crystal & space group & system & theory & remark & formation energy for E$_F$ in the middle of the band gap [eV] \\
\hline
monoclinic calcium gallium nitride (Ca$_3$Ga$_2$N$_4$) & C2/c, no. 15 & Mg on the Ga site (Mg$_\text{Ga}$), in the growth that favours it most & ML-r²SCAN with HSE06 band edges & further charges may be stable & 0.2 \\